According to ML-r²SCAN+rVV10, the (021) surface of LiBaLaS3 (Pnma) has an ionization potential of 5.00 eV. At the ML-r²SCAN+U level, the (100) surface of manganese(II) sulfide (Fm-3m) shows an ionization potential of 5.07 eV. At the ML-DFT (r2SCAN) level, the (01-11) surface of Ca2TeF2 (P-3m1) shows an ionization potential of 4.30 eV. According to ML-DFT (r2SCAN), the (001) surface of Ag1 F4 Sb1 (P21/c) has an ionization potential of 6.47 eV. At the ML-DFT (r2SCAN) level, the (010) surface of rubidium gadolinium bis(molybdate) (Pbcn) shows an ionization potential of 5.75 eV. According to ML-DFT (r2SCAN), the (101) surface of As4 B1 Cu1 Si2 (I-4) has an ionization potential of 4.92 eV. According to ML-DFT (r2SCAN), the (110) surface of Tl2LiVO4 (C2/m) has an ionization potential of 5.50 eV. At the ML-DFT (r2SCAN) level, the (01-12) surface of K3AgCr2O8 (P-3m1) shows an ionization potential of 5.71 eV. According to ML-DFT (r2SCAN), the (011) surface of ordered Cd0.8Hg1.2SnTe4 (P-1) has an ionization potential of 5.29 eV. According to ML-DFT (r2SCAN), the (11-1) surface of Ba2 Ge1 P2 (P21/c) has an ionization potential of 2.90 eV. At the ML-DFT (r2SCAN) level, the (011) surface of lutetium oxychloride (Pmmm) shows an ionization potential of 7.28 eV. At the ML-r²SCAN+rVV10 level, the (100) surface of Al2 As1 Cs1 Ge1 (P21/c) shows an ionization potential of 1.34 eV. At the ML-DFT (r2SCAN) level, the (0001) surface of La6 O12 Te1 (R-3) shows an ionization potential of 5.66 eV. At the ML-r²SCAN+rVV10 level, the (100) surface of Li1 O2 Sb1 (C2/c) shows an ionization potential of 5.21 eV. At the ML-DFT (r2SCAN) level, the (01-1) surface of C32H32N2 (P-1) shows an ionization potential of 4.80 eV. According to ML-DFT (r2SCAN), the (121) surface of TlC3H2Se (P-1) has an ionization potential of 4.85 eV.